A fitted model's guesses for known or invented materials (not simulated directly).

CaV$_{2}$Se(PSe$_{4}$)$_{2}$ (Pnma) by ML-r²SCAN+U → F$_{vib}$(100 K) 28.1 meV per atom
KNp$_{2}$TlO$_{7}$ (Pm) by ML-r²SCAN → F$_{vib}$(100 K) 46.9 meV per atom
BiCr$_{5}$Se$_{8}$ (F$\bar{4}$3m) by ML-r²SCAN → F$_{vib}$(100 K) 25.0 meV per atom
Cs$_{2}$NaC$_{6}$N$_{9}$ (P6$_{3}$/m) by ML-r²SCAN → F$_{vib}$(100 K) 101.2 meV per atom
lithium scandate (LiScO$_{2}$) (Cmc2$_{1}$) by ML-r²SCAN → F$_{vib}$(100 K) 71.5 meV per atom
Sn4SeS (Fm-3m) by ML-r²SCAN → F$_{vib}$(100 K) 9.6 meV per atom
pyrochlore gadolinium hafnate by ML-r²SCAN → F$_{vib}$(100 K) 55.4 meV per atom
Ba$_{2}$Ra$_{2}$H$_{6}$BrCl (Pm) by ML-r²SCAN → F$_{vib}$(100 K) 73.8 meV per atom
Ba$_{2}$ZnNd(BO$_{3}$)$_{3}$ (P$\bar{1}$) by ML-r²SCAN → F$_{vib}$(100 K) 83.5 meV per atom
In$_{5}$GaS$_{7}$ (P2$_{1}$/m) by ML-r²SCAN → F$_{vib}$(100 K) 25.5 meV per atom
BAlN$_{2}$ (I$\bar{4}$2d) by ML-r²SCAN → F$_{vib}$(100 K) 121.0 meV per atom
lithium platinate (Li$_{2}$PtO$_{3}$) (C2/c) by ML-r²SCAN → F$_{vib}$(100 K) 67.8 meV per atom
MgCaSc$_{2}$F$_{10}$ (I4/mmm) by ML-r²SCAN → F$_{vib}$(100 K) 53.8 meV per atom
CaCrIrO$_{6}$ (P$\bar{3}$1c) by ML-r²SCAN → F$_{vib}$(100 K) 66.8 meV per atom
Sr$_{2}$Mn$_{5}$Pt$_{3}$Se$_{4}$O$_{6}$ (P$\bar{6}$m2) by ML-r²SCAN+U → F$_{vib}$(100 K) 37.0 meV per atom
BNa$_{6}$BiO$_{6}$ (R$\bar{3}$m) by ML-r²SCAN → F$_{vib}$(100 K) 59.6 meV per atom